At the ML-HSE06+SOC level, the ZnxCd1−xTe (x = 0.3125)/CdTe heterojunction on a (001) Zn0.375Cd0.625Te substrate (remark: this method failed a lab check) shows a ΔEc (second layer relative to the first layer) of -0.12 eV.
At the ML-r2SCAN level, BaCu3Ti4O12 (Im-3) shows a hole effective mass mh* of 2.84 m₀.
According to ML-r2SCAN+rVV10, amorphous Ge60Sn4Te36 (remark: a learned potential made the glass) has a density of 5.51 g/cm³.
At the ML-r2SCAN level, InAlAs2(001) with a HfMo2 overlayer shows an interface energy per unit area of 0.44 J m⁻².
At the ML-r2SCAN level, the (101) surface of tetragonal V5CdK4O15Cl (P4, #75) shows a VBM depth below vacuum of 6.35 eV.
At the ML-r2SCAN level, triclinic In8Bi7YO24 (P1, #1) shows a low-frequency dielectric constant of 35.8.
At the ML-r2SCAN level, the (101) surface of La7TiAs16C4 (P-1) shows a r²SCAN adsorption energy of H of -0.32 eV.
At the ML-PBEsol level, the (0001) surface of IrZn3 (P3m1) shows a vacuum work function of 4.61 eV.
At the ML-TASK level, tetragonal InPr2Ge2 (P4/mbm, #127) (remark: 4f levels left out) shows a predicted bandgap energy of 0.00 eV.
According to ML-r2SCAN, trigonal Hf3AlLaSr5Ge2O18 (P3, #143) has a rigidity modulus of 87 GPa.
At the ML model of a dielectric-dependent hybrid+SOC level, the YScO3/PbSnO3 heterojunction on a (001) PbHfO3 substrate (remark: this method failed a lab check) shows a ΔEv (first layer relative to the second layer) of -0.50 eV.
At the ML-r2SCAN+rVV10 level, Tl2In3Rh5S15 (R3m) shows a directionally averaged lattice thermal conductivity κl at 300 K for a monoisotopic composition (Peierls–Boltzmann equation, r2SCAN) of 3.11 W m⁻¹ K⁻¹.
According to ML-HSE06+SOC, In0.375Ga0.625As0.9375Sb0.0625/In0.375Al0.3125Ga0.3125As on AlSb(110) (remark: this method failed a lab check) has a ΔEv (first layer relative to the second layer) of 0.19 eV.
At the ML-HSE06+SOC level, the GaSb/GaSb heterojunction on a (001) InSb substrate (remark: this method failed a lab check) shows a ΔEc (second layer relative to the first layer) of 0.03 eV.
According to ML-r2SCAN+rVV10, triclinic K4PAu8Se16N3 (P-1, #2) has a hole effective mass mh* of 1.61 m₀.
According to ML-r2SCAN, a Co3Ru electrode on ZrO2 (remark: a learned potential made the glass) has a work per unit area to separate the interface without relaxation of 2.03 J m⁻².